Compound	Symmetry	Case	Functional	Lattice component of thermal conductivity (κ<sub>l</sub>) [W/(m·K)]
Hf2AlTl4Se7S	P212121	at 300 K	ML-r2SCAN+rVV10	0.4
Ti<sub>4</sub>InSb<sub>2</sub>Pd<sub>4</sub>Pt	I-42d	T/K = 300	ML-DFT (r2SCAN)	6
Pb5Ru2O10	C2221	at 300 K	ML-DFT (r2SCAN)	1.0
HfZn<sub>2</sub>O<sub>4</sub>	R-3m	T/K = 300	ML-DFT (r2SCAN)	12